Surrogate-model predictions

Si3N4 (P63/m), O_N-V_N pair [0], β-phase by ML-HSE06 => migration barrier 5.24 eV
beta-Ga2O3, complex of substitutional Mo on the Ga sublattice and a Mo atom occupying a Ga site by ML-predicted HSE06 => pair binding energy at total charge 0 0.19 eV
SiC, Y_C-V_C pair, q = +3, 4H by surrogate r2SCAN => long-range migration barrier 5.22 eV
ZnO, +2 state of the interstitial Ru atom, wurtzite by ML-r2SCAN => long-range migration barrier 1.33 eV
cuprite (Cu2O), complex of beryllium replacing a copper atom and silicon at a copper site by surrogate HSE06 => Fermi-level-dependent binding energy at the valence band's top -0.26 eV
ceria (CeO2), As-on-O substitution and the Co_i defect side by side by ML-HSE06 => E_B (neutral) 1.97 eV
bixbyite Sc2O3, interstitial Cl next to interstitial Cr by ML-HSE06 (remark: shallow levels aren't counted) => (+2/+1) level measured from the valence band maximum 2.79 eV
GeO2 (P42/mnm), S(O) diffusing via V(O) carrying total charge +2, rutile by ML-r2SCAN => hopping barrier for long-range diffusion 2.53 eV
Si (Fd-3m), interstitial ruthenium diffusion, diamond-cubic, charge +2 by estimated HSE06 => activation energy for migration 1.37 eV
quartz (SiO2) (P3221), nearest-neighbour pair of a single Mg atom replacing Si and Ga substituting for O by estimated HSE06 (remark: shallow levels aren't counted) => transition level above valence band (-2/-3) 6.67 eV
monoclinic HfO2, Cd_Hf substitution paired with La replacing a Hf atom by ML-HSE06 => binding energy (positive if they attract) (Cd_Hf(+1) + La_Hf(0) → Cd_Hf–La_Hf(+1)) 0.96 eV
monoclinic ZrO2, vacancy-assisted C on O sites (with V_O) [-2] by ML-predicted HSE06 => migration energy 3.01 eV
cubic Y2O3, P_O substitutional defect immediately neighbouring one Mg atom in place of a host Y atom by ML-HSE06 => binding energy (positive if they attract) (Mg_Y(-1) + P_O(0) → Mg_Y–P_O(-1)) 0.7 eV
wurtzite GaN, nearest-neighbour pair of one C atom in place of a host N atom and the F_N substitutional defect by ML-HSE06 => complex binding energy for total charge +1 1.12 eV
zinc-blende GaSb (F-43m), I on Sb's site next to Nb on Ga's site by surrogate HSE06 => binding energy (positive if they attract) (I_Sb(+2) + Nb_Ga(0) → I_Sb–Nb_Ga(+2)) 0.3 eV
diamond-cubic Ge (Fd-3m), nearest-neighbor pair of Te substituting for Ge and a S atom occupying a Ge site by ML-predicted HSE06 => binding energy when E_F lies at the conduction band's bottom 1.67 eV
crystalline InGaZnO4, with Ga and Zn ordered in rows, single Ca atom replacing Zn in the first coordination shell of the Si_O substitutional defect by ML-predicted HSE06 => binding energy of the pair in charge state +4 0.25 eV
Y3Al5O12 (Ia-3d), interstitially diffusing Sb in charge state +5, garnet by ML-r2SCAN => kinetic barrier to long-range diffusion 2.11 eV
sinoite (Si2N2O), P on O's site next to interstitial Cu by ML-estimated HSE06 (remark: shallow levels aren't counted) => ε(+1/0) above the valence band maximum 1.86 eV
rutile TiO2, nearest-neighbour pair of one Ga atom in place of a host Ti atom and an extra C atom between lattice sites by ML-estimated HSE06 => binding energy of the +1 complex 0.56 eV
C (Fd-3m), B-on-C substitution directly beside the I_C substitutional defect by ML-estimated HSE06 => binding energy (positive if they attract) (B_C(-1) + I_C(+3) → B_C–I_C(+2)) 3.82 eV
2H-MoS2 (P63/mmc), substitutional Cl on the S site with the N_i defect as its nearest neighbour by ML-estimated HSE06 => Fermi-level-dependent binding energy at the valence band's top -0.24 eV
sapphire (Al2O3), Lu atom occupying an Al site paired with a Cr atom at an interstitial site by ML-predicted HSE06 (remark: shallow levels aren't counted) => transition level above valence band (+3/+2) 1.64 eV
wurtzite AlN, Na on the Al sublattice adjacent to one Zr atom in place of a host Al atom by ML-predicted HSE06 => energy gain upon Na_Al(0) + Zr_Al(+1) → Na_Al–Zr_Al(+1) 0.43 eV
zinc-blende GaAs, As_Ga-Sc_Ga complex by ML-estimated HSE06 => binding energy (positive if they attract) (As_Ga(0) + Sc_Ga(0) → As_Ga–Sc_Ga(0)) 0.12 eV
zinc-blende GaP (F-43m), S_P substitution paired with Zr replacing a Ga atom by estimated HSE06 => energy released by the reaction S_P(+1) + Zr_Ga(+1) → S_P–Zr_Ga(+2) -0.32 eV
HfZrO4 (Pc), complex of the Na interstitial and Se at a site normally held by O at nearest-neighbour separation, an ordered alloy by ML-predicted HSE06 => binding energy of the pair in charge state +1 0.16 eV
hexagonal La2O3 (P-3m1), C on O's site next to Mg on La's site by ML-predicted HSE06 (remark: shallow levels aren't counted) => +5/+3 level, VBM-referenced 2.58 eV
AlAs (F-43m), O interstitial carrying total charge -2, zinc-blende by ML-HSE06 => migration barrier 2.09 eV
WS2 (P63/mmc), diffusing Ba interstitials [+2], bulk 2H by surrogate r2SCAN => migration barrier 1.5 eV
zinc-blende BAs, Ta on interstitial sites with charge 0 by estimated HSE06 => diffusion barrier 2.66 eV
wurtzite BeO (P63mc), P at a site normally held by Be and the B-on-Be substitution side by side by surrogate HSE06 (remark: shallow levels aren't counted) => 0/-2 thermodynamic level (from VBM) 7.47 eV